Approximate values from a learned model for materials that may not exist (not calculations):

formula	symmetry	system	theory	ionisation energy [eV]
RbYTe2	R-3m	(01-18) surface, from the bulk band edges	ML-HSE06	4.66
Ba3ScU2O9	Cm	(20-1) surface, from the bulk band edges	ML-r2SCAN+U	2.57
Li2W2O7(130)	Cmc2_1	from the bulk band edges	ML-r²SCAN	7.79
SrFeSe2(101)	P-42_1m	from the bulk band edges	ML-r2SCAN+U	5.03
CuBe2GaS4(102)	I-42m	from the bulk band edges	ML-HSE06	6.28
C17H12N2(001)	P-1	from the bulk band edges	ML-HSE06	5.39
LuInW2O8	P-3m1	(0001) surface, from the bulk band edges	ML-r2SCAN+U	6.96
Ca2TaN3(100)	Cmc2_1	from the bulk band edges	ML-HSE06	3.54
Sr3MnHf2O9(0001)	P-3m1	from the bulk band edges	ML-HSE06	5.66
Co2V2O7(11-2)	P-1	from the bulk band edges	ML-r2SCAN+U	7.26
BiCuS2(31-1)	C2/m	from the bulk band edges	ML-HSE06	5.18
LiAl4Cr2H13(10-12)	P6_3/mmc	from the bulk band edges	ML-r²SCAN	5.22
MgZn3Se4(211)	I-42m	from the bulk band edges	ML-r²SCAN	6.15
Ca2BiMoO6(10-1)	P2_1/c	from the bulk band edges	ML-HSE06	4.44
Ge2ON2(104)	Amm2	from the bulk band edges	ML-HSE06	8.22
MgCd4S5(100)	I-4m2	from the bulk band edges	ML-HSE06	6.77
CaMnTe2	P-3m1	(0001) surface, from the bulk band edges	ML-HSE06	5.89
CaSiO3	Imma	(110) surface, from the bulk band edges	ML-HSE06	7.22
Be6SiO8(111)	I-42m	from the bulk band edges	ML-HSE06	8.60
ZrTiRh2Sb2(101)	Pm	from the bulk band edges	ML-HSE06	4.47
K5Al22In3O40(11-23)	P6_3/mmc	from the bulk band edges	ML-r²SCAN	5.89
BaAl2TeO6(001)	C2/c	from the bulk band edges	ML-r²SCAN	5.55
Cd2NpO6(001)	P4_2/mnm	from the bulk band edges	ML-HSE06	6.79
Ba4MgGe3S17(001)	P-1	from the bulk band edges	ML-HSE06	5.93
Zn3Ge3Te4S2(001)	I4/mmm	from the bulk band edges	ML-HSE06	4.64
Sr3SeO6(10-17)	R-3	from the bulk band edges	ML-r2SCAN+rVV10	4.85
Na2BeB6O11(100)	C2/c	from the bulk band edges	ML-r²SCAN	7.22
Sc2ZrS5(100)	Pnma	from the bulk band edges	ML-r²SCAN	5.82
Li6BeO4	Pmmn	(011) surface, from the bulk band edges	ML-r²SCAN	4.54
ThAgPO(01-15)	R-3m	from the bulk band edges	ML-r2SCAN+U	4.28
P12H12CdAt2N6	P-1	(11-1) surface, from the bulk band edges	ML-r2SCAN+rVV10	5.48
C16H8O9Sn3(111)	P-1	from the bulk band edges	ML-HSE06	6.14